Properties predicted by machine learning for real and hypothetical materials (not calculations).

ML-r2SCAN+rVV10 run on Ti(0001) on orthorhombic perovskite-structured NaTaO3(001) (remark: this method failed a lab check) finished: work of separation = 2.77 J/m²